# A fitted model's guesses for possibly hypothetical materials

Zr3Pt gate electrode on amorphous Al2O3, with 2 interfacial O atoms per nm² by ML-DFT-r2SCAN (remark: a learned potential made the glass; this method failed a lab check) → effective metal work function 3.69 eV